Note: every value here is a machine-learned estimate of the named method's result; none was calculated or measured. Some random noise has been added.

If you need the work of separation (relaxed, with the impurity staying on whichever surface gives the lower energy) for the interface between Pd (111) and OsO₂ (110) containing 11.6 atoms/nm² of chlorine (remark: not checked against measurements), ML-estimated DFT (r2SCAN) gives 1.2 J m-2.
Q: What is the ML-estimated DFT (r2SCAN) impurity-modified work of separation for Cu₃Au (111) bonded to Al-terminated Ti₂AlN (0001) with aluminum at 7.0 atoms per nm² in between (remark: not checked against measurements)? A: 1.9 J m-2.
In the case of an overlayer of Au (001) on NaCl (110) with 6.1 atoms of aluminum per square nanometre at the buried interface (remark: not checked against measurements), the relaxed work of separation (impurity left on the energetically preferred surface) from ML-estimated DFT (r2SCAN) is about 0.3 J m-2.
This section concerns the NiAl (110)/NiSi (111) interface after the addition of a sheet density of 4.4e14 zirconium atoms per cm² (remark: not checked against measurements), whose work of separation in ML-estimated DFT (r2SCAN) is 2.3 J m-2.
Estimated relaxed adhesion energy (work per area to split the interface, minimized over which surface keeps the impurity) for the TiN (001)/WB (112) stack with zirconium at a coverage of 0.39 ML between the layers (remark: not checked against measurements) (ML-estimated DFT (r2SCAN)): about 2.23 J m-2.
Note on the Re (0001)/VB (111) interface with sulfur at a dose of 4.8e14 cm^-2 (remark: not checked against measurements): relaxed work of separation (cost per unit area of detaching the film, with the impurity on the more favourable face) with ML-estimated DFT (r2SCAN) is 1.95 J m-2.
Checked the ML-estimated DFT (r2SCAN) relaxed adhesion energy (work per area to split the interface, minimized over which surface keeps the impurity) for 4H-type SiC (101̄0) covered first with an amount of nitrogen equivalent to 0.92 ML and then with Rh (001) (remark: not checked against measurements) and got about 1.9 J m-2.
As for the Co (0001)/LaScO₃ (100) interface after the addition of oxygen impurities at 2.9e14 cm⁻² (remark: not checked against measurements), the relaxed interfacial work of separation with ML-estimated DFT (r2SCAN) comes out at 1.4 J m-2.
As for α-cristobalite-type SiO₂ (111) covered first with 1/4 ML of silicon and then with CuPd (110) (remark: not checked against measurements), the interfacial work of separation with ML-estimated DFT (r2SCAN) comes out at 0.10 J m-2.
Entry for a layer of Os (0001) on a substrate of YF₃ (001) with a sheet density of 1.0e15 manganese atoms per cm² sandwiched between them (remark: not checked against measurements): ML-estimated DFT (r2SCAN) relaxed work of separation = 1.20 J m-2.
Note that the ML-estimated r2SCAN+rVV10 relaxed work of separation for an overlayer of Ca (001) on B-terminated ZrB₂ (0001) with fluorine at a dose of 9.6e14 cm^-2 at the buried interface (remark: this method has passed no lab check, and failed one on pairs that react) is 3.9 J m-2.
In ML-estimated DFT (r2SCAN), the relaxed separation work (lower of the values for leaving the impurity on the film or on the substrate) associated with the Al (001)/TaSi₂ (112̄1) boundary decorated with oxygen at an areal density of 9.6 nm^-2 (remark: not checked against measurements) is about 0.65 J m-2.
System: the Mo (110)/LaAlO₃ (101̄0) junction incorporating 0.55 ML of sulfur (remark: this method failed a lab check: a work of adhesion's change between two substrates); functional: ML-estimated r2SCAN+rVV10; work of separation after relaxation: 0.5 J m-2.
The ML-estimated r2SCAN+rVV10 data give the relaxed work of separation for the Sn (100)/β-gallia-type Al₂O₃ (100) junction incorporating 7.2e14 atoms/cm² of sulfur (remark: this method failed a lab check: a work of adhesion's change between two substrates) as 0.31 J m-2.
In the ML-estimated r2SCAN+rVV10 description of In (101) deposited over 7.2 carbon atoms per square nanometre on V-terminated VB₂ (0001) (remark: this method has passed no lab check, and failed one on pairs that react), the film-substrate work of separation (including relaxation, with the impurity remaining on the surface where it is more stable) is about 2.2 J m-2.
